Task: estimate the ML-r2SCAN+rVV10 result for the TaN(001) (rock salt type)/Rh(001) interface (remark: this method failed a lab check).
Answer: contact angle 61 degrees

Task: estimate the ML-r2SCAN+rVV10 result for the CuAl2-structured Mo₂B(101)/Rh(111) interface (remark: this method failed a lab check).
Answer: contact angle 20 degrees

Q: What does ML-r2SCAN+rVV10 give for the V-ended A15-structured V₃Si(001)/Rh(001) interface (remark: this method failed a lab check)?
A: The contact angle is 28 degrees.

Q: What does ML-r2SCAN+rVV10 give for the Fe2P-structured Pd₂Si(0001)/Ni(111) interface (remark: this method failed a lab check)?
A: The contact angle is 69 degrees.

Task: estimate the ML-r2SCAN+rVV10 result for the β-YF3-structured YF₃(001)/TiAl(101) interface (remark: this method failed a lab check).
Answer: contact angle 123 degrees

Q: What does ML-r2SCAN+rVV10 give for Mg(0001) on CaF2(110) (fluorite structure) (remark: this method failed a lab check)?
A: The contact angle is 109 degrees.

Task: estimate the ML-r2SCAN+rVV10 result for Pb(111) on TiO2-ended BaTiO3(001) (cubic perovskite structure) (remark: this method failed a lab check).
Answer: contact angle 69 degrees

Task: estimate the ML-r2SCAN+rVV10 result for the ThH2-structured Pt₂Si(112)/Pt₃Sn(111) interface (remark: this method failed a lab check).
Answer: contact angle 41 degrees